Surrogate-model predictions

ZrO2, substitutional Ni on the Zr sublattice diffusing with a Zr vacancy [+2], monoclinic / ML-r2SCAN / migration energy: 2.95 eV
Sc2O3, interstitial Bi atoms in charge state +1, bixbyite / ML-estimated r2SCAN / long-range migration barrier: 1.4 eV
SnO2 in P42/mnm, Ti atom at an interstitial site in charge state +1, rutile / ML-r2SCAN / migration barrier: 1.05 eV
BAs in F-43m, Hf migration by the vacancy mechanism, zinc-blende, on B's site, paired with a vacancy of B, charge +1 / ML-predicted HSE06 / kinetic barrier to long-range diffusion: 4.03 eV
AlN in P63mc, I interstitial in the -1 charge state, wurtzite / ML-r2SCAN / rate-limiting migration barrier: 1.33 eV
YF3 in Pnma, Br on F moving with a neighbouring V_F with charge +1, orthorhombic / surrogate HSE06 / diffusion barrier: 1.55 eV
Ge in Fd-3m, P_Ge-V_Ge pair [0], diamond-cubic / estimated r2SCAN / migration barrier: 1.32 eV
In2O3 in Ia-3, W migration by the interstitial mechanism, bixbyite, charge +3 / ML-r2SCAN / rate-limiting migration barrier: 1.71 eV